ML estimates

The (0001) surface of CaMn2Sb2 (P-3m1) (from the bulk band edges) was studied in ML-r2SCAN+rVV10, where its ionisation energy equals 3.96 eV.
The (10-14) surface of Ba6Y2W3O18 (R-3m) (from the bulk band edges) was studied in ML-DFT (r2SCAN), where its ionisation energy equals 4.76 eV.
The (10-2) surface of SrFeAs2S7 (P21/c) (from the bulk band edges) was studied in ML-hybrid DFT (HSE06), where its ionisation energy equals 6.16 eV.
The (100) surface of Ba7AgC15N15O14 (P-1) (from the bulk band edges) was studied in ML-DFT (r2SCAN), where its ionisation energy equals 5.78 eV.
The (10-14) surface plane of CaAl<sub>2</sub>Sb<sub>2</sub>O<sub>7</sub> (R32, no. 155) (from the bulk band edges) was studied in ML-hybrid DFT (HSE06), where its ionisation energy equals 6.67 eV.
Within ML-DFT (r2SCAN), the (0 0 1) surface plane of silver tungsten oxide (P-1, no. 2) (from the bulk band edges) is found to have an ionisation energy of 6.21 eV.
Within ML-hybrid DFT (HSE06), the (0 0 1) surface plane of TlNaI<sub>4</sub> (P2<sub>1</sub>/c, no. 14) (from the bulk band edges) is found to have an ionisation energy of 6.82 eV.
Within ML-hybrid DFT (HSE06), the (0001) surface plane of lutetium sesquiselenide (R-3m, no. 166) (from the bulk band edges) is found to have an ionisation energy of 6.76 eV.